Estimates, from a fitted model

Table. ML-estimated bandgap [electron volts].
Ca$_{0.92}$Pb$_{0.08}$Se 3.19
CuAsSe$_3$ (No. 136) 1.13
Tm$_2$GeSe$_{0.96}$Te$_{0.04}$O$_4$ 2.89
Cd$_{0.2}$Ga$_{0.9}$Sb$_{0.8}$Te$_{0.1}$ 0.69
K$_2$CaTaS$_4$H 2.83
Cd0.1Ag0.9I 2.34
Sr$_3$Ga$_2$O$_{12}$H$_{12}$ 5.26
LaFeTeS6 1.41
W$_2$Cd$_3$Sr$_3$O$_{12}$ 3.52
Ba1.724H2.447F0.2Cl0.8 3.25
NaGeAsS$_4$ 2.46
Ta1.75Bi5.25Cu3O19 1.24
As$_2$Os$_{0.5}$Co$_{0.5}$ 0.56
Gd$_2$SiHg$_2$Se$_2$O$_{13}$ 3.70
Bi$_2$CrI$_2$N$_{11}$ 1.90
TaMg$_2$As$_3$ 0.87
K5TbZnI6Br4 3.94
InBi$_{1.6}$Sb$_{0.4}$S$_4$Cl 1.56
Ge0.21TePb0.79 0.30
Cs$_4$SiP$_4$Se$_{12}$ (No. 29) 2.24
Ge0.07TePb0.93 0.30
LaRbS4Si 3.91
ZnAlKSe$_3$ 3.16
VOCl$_{0.7}$Br$_{0.3}$ (No. 59) 1.96